Estimated by a model fitted to DFT

Calculations on vanadium migration by the interstitial mechanism in HfO2 (P21/c) (monoclinic, charge 0) with ML-DFT (r2SCAN) yield a migration barrier of 2.68 eV.